Surrogate-model predictions

ML-predicted r2SCAN+rVV10 run on hexagonal rhenium(0001)/tetragonal niobium tetratelluride (111) finished: separation work = 2.3 J/m²
ML-predicted r2SCAN+rVV10 run on tetragonal MnPd(101)/AlB2-type ThNi2(10-11) finished: separation work = 3.4 J/m²
ML-predicted r2SCAN+rVV10 run on trirutile magnesium antimonate (100)/cubic silver oxide (110) finished: separation work = 0.8 J/m²
ML-predicted r2SCAN+rVV10 run on Pm-3m YZn(100) on I4/mmm Ba4As2O(110) (remark: this method failed a lab check: work of separation) finished: separation work = 1.1 J/m²
ML-predicted r2SCAN+rVV10 run on orthorhombic diniobium carbide (100)/tetragonal Y2BiO2(001) finished: separation work = 2.4 J/m²
ML-predicted r2SCAN+rVV10 run on tetragonal barium orthostannate (001)/cubic YNiBi(100) finished: separation work = 0.8 J/m²
ML-predicted r2SCAN+rVV10 run on orthorhombic scandium monogermanide (111)/orthorhombic chrome carbide (001) finished: separation work = 3.4 J/m²
ML-predicted r2SCAN+rVV10 run on interface between cerium(001) and magnesium carbonate (10−14) (remark: this method failed a lab check: a work of adhesion's change between two substrates) finished: ideal work of separation (W_sep) = 0.6 J/m²
ML-predicted r2SCAN+rVV10 run on trigonal titanium ditelluride (0001)/trigonal tantalum hemicarbide (10-10) finished: separation work = 2 J/m²
ML-predicted r2SCAN+rVV10 run on P4/nmm Ta2Se(001) on R-3m LaCuO2(11-20) (remark: this method failed a lab check: work of separation) finished: separation work = 0.4 J/m²
ML-predicted r2SCAN+rVV10 run on CsCl-type HoMg(110)/hexagonal tantalum diboride (10-11) finished: separation work = 2.8 J/m²
ML-predicted r2SCAN+rVV10 run on cubic lithium sulfide (111)/trigonal lanthanum oxyselenide (0001) finished: separation work = 1.3 J/m²
ML-predicted r2SCAN+rVV10 run on cubic lanthanum monoselenide (100)/anti-K2NiF4-type Ca4P2O(001) (remark: this method failed a lab check: work of separation) finished: separation work = 1.5 J/m²
ML-predicted r2SCAN+rVV10 run on R-3m Y2C(0001) on P21/m MoTe2(001) finished: separation work = 2.3 J/m²
ML-predicted r2SCAN+rVV10 run on RuAl(110) on Sr-ended SrSnO3(010) (orthorhombic perovskite structure) (remark: this method failed a lab check: a work of adhesion's change between two substrates) finished: ideal work of separation (W_sep) = 0.9 J/m²
ML-predicted r2SCAN+rVV10 run on matlockite-type barium hydride chloride (001)/half-Heusler YNiSb(110) finished: separation work = 0.6 J/m²